ML estimates.

Calculations on glassy Ti-Al-O (cation ratio Ti:Al = 92:8) with ML-DFT-r2SCAN (remark: a learned potential made the glass) yield a static k value of 30.
Calculations on B2BaO6Sc [R-3] with ML-DFT-r2SCAN yield an E_f of -2.9 eV per atom.
Calculations on the InxAl1−xAs (x = 0.625)/In0.375Al0.625As0.75Sb0.25 interface on AlAs0.25Sb0.75(001) with ML-HSE06 + SOC (remark: this method failed a lab check) yield a barrier height for electrons going from In0.625Al0.375As to In0.375Al0.625As0.75Sb0.25 of 0.4 eV.
With ML-r²SCAN+rVV10, we obtain for glassy scandium zirconium oxide (Sc0.6Zr0.4O1.7) (remark: a learned potential made the glass) a material density of 4.6 g/cm^3.
With ML-r²SCAN with HSE06's shift, we obtain for glassy Te-Ge-Se-Si (18 at.% Ge, 15 at.% Se and 4 at.% Si, balance Te) (remark: a learned potential made the glass; this method failed a lab check) a predicted Tauc gap of 0.7 eV.
With ML-DFT-r2SCAN, we obtain for the (001) facet of Cu2Rh [Immm] an E_vac − EF of 4.6 eV.
Calculations on Al2MnPd2Sb [P4/nmm] with ML-DFT-PBEsol yield a modulus of rigidity of 39 GPa.
Calculations on BaCuO6Te [P312] with ML-DFT-r2SCAN yield a hole effective mass of 8 m_0.
Calculations on glassy S-La-Ga-Ag (20 at.% La, 16 at.% Ga and 16 at.% Ag, balance S) with ML-DFT-r2SCAN (remark: a learned potential made the glass) yield a static k value of 19.
With ML-r²SCAN+rVV10, we obtain for the (100) facet of Br4NpO2Rb2 [C2/m] an E_surf of 0.2 J/m^2.
With ML-r²SCAN with HSE06's shift, we obtain for amorphous Hf65Zr30Bi5 oxide (remark: a learned potential made the glass; this method failed a lab check) a predicted Tauc gap of 4.8 eV.
Calculations on BaCu2S3Sr [C2/m] with ML-DFT-r2SCAN yield a conduction-band effective mass of 0.6 m_0.
Calculations on the SrTiO3/BaSnxTi1−xO3 (x = 0.25) interface on SrTiO3(001) with an ML model of a dielectric-dependent hybrid + SOC (remark: this method failed a lab check) yield a barrier height for electrons going from SrTiO3 to BaSn0.25Ti0.75O3 of -0.2 eV.
With ML-r²SCAN+rVV10, we obtain for Cs2S3Sr2 [R-3m] a κL (avg., isotopically pure, 300 K, r2SCAN-BTE) of 1.8 W/(m K).
With ML-DFT-r2SCAN, we obtain for the (101) surface of ZrTiC [Imma] an E_surf of 2.4 J/m^2.
With ML-r²SCAN+rVV10, we obtain for cubic InP(110) covered by tetragonal CaGeN2(001) (remark: this method failed a lab check) a work of separation W_sep of 1.5 J/m^2.